Properties predicted by machine learning for materials that may not exist:

Q: What does ML-r2SCAN+rVV10 with HSE06 band edges give for C2/m Nb2Se(100) on R-3 MgPdF6(01-12) (remark: this method failed a lab check)?
A: The electron barrier is 0.87 eV.

Task: estimate the ML-r2SCAN+rVV10 with HSE06 band edges result for I-4 Ni3P(110) on P4/nmm BiOF(001) (remark: this method failed a lab check).
Answer: electron barrier 0.81 eV

Q: What does ML-r2SCAN+rVV10 with HSE06 band edges give for cubic SrTiO3(110) covered by tetragonal Ba2Nb5O9(001) (remark: this method failed a lab check)?
A: The electron barrier is 0.10 eV.

Task: estimate the ML-r2SCAN+rVV10 with HSE06 band edges result for monoclinic B4C(010) covered by cubic TiRu(110) (remark: this method failed a lab check).
Answer: electron barrier 2.35 eV

Task: estimate the ML-r2SCAN+rVV10 with HSE06 band edges result for Fm-3m NbN(100) on R-3m LaCuO2(01-12) (remark: this method failed a lab check).
Answer: electron barrier 0.93 eV

Task: estimate the ML-r2SCAN+rVV10 with HSE06 band edges result for Cmcm Y3Ge4(001) on Fd-3m C(110), fit 3 (remark: this method failed a lab check).
Answer: electron barrier 4.30 eV

Q: What does ML-r2SCAN+rVV10 with HSE06 band edges give for orthorhombic ZnSb(001) covered by fcc Ni(111) (remark: this method failed a lab check)?
A: The electron barrier is 0.52 eV.

Q: What does ML-r2SCAN+rVV10 with HSE06 band edges give for hexagonal AlN(11-20) covered by hexagonal Sm(0001), fit 2 (remark: this method failed a lab check; 4f levels left out)?
A: The electron barrier is 2.46 eV.